At the ML-r2SCAN+rVV10 level, a film of CuAu(101) on V2O5(001) (remark: this method failed a lab check) shows a work of separation of 0.7 J/m².